ML-r2SCAN+rVV10 predicts that barium iodide (BaI2) (space group R-3m) has a hole mass of 1.37 m_e.
ML-r2SCAN+rVV10 gives Rb6MoP4 (space group P6_3mc) a hole mass of 2.30 m_e.
ML-r2SCAN+rVV10 gives CsAlSi3P4 (space group P2_1/m) a hole mass of 1.00 m_e.
ML-HSE06 with spin-orbit coupling where it matters, averaged at 300 K, over all directions predicts that Mg8Te7Se (space group F-43m) has a mean hole mass in HSE06 of 0.99 mₑ.
ML-r2SCAN gives Ca4Sm2O9 (space group P21/c) a hole mass of 5.6 m_e.
ML-r2SCAN gives BaPrAlO4 (space group P2_12_12_1) a hole mass of 3.9 m_e.
ML-r2SCAN+rVV10 predicts that Sr4Sb2O (space group P2_1/m) has a hole mass of 0.52 m_e.
ML-r2SCAN predicts that Ag5ScF8 (space group C2) has a hole mass of 9.3 m_e.
ML-r2SCAN predicts that NaLiPdF6 (space group P4_2nm) has a hole mass of 9.0 m_e.
ML-r2SCAN predicts that BaSrCa2Zn3Hg2O9 (space group Cmcm) has a hole mass of 1.67 m_e.
ML-r2SCAN gives Ra2TcBr8 (space group C2/m) a hole mass of 4.2 m_e.
ML-r2SCAN+rVV10 gives Yb(NO3)3 (space group P21/c) a hole mass of 13.5 m_e.
ML-r2SCAN+rVV10 gives C4H10CuN2O4 (space group P213) a hole mass of 20.1 m_e.
ML-r2SCAN gives NaNdNb2O7 (space group P4/mmm) a hole mass of 2.73 m_e.
ML-r2SCAN predicts that NiMoO4 (space group P-1) has a hole mass of 6.5 m_e.
ML-r2SCAN gives Li2NaCa2TiSi7O19(OH) (space group P-1) a hole mass of 13.9 m_e.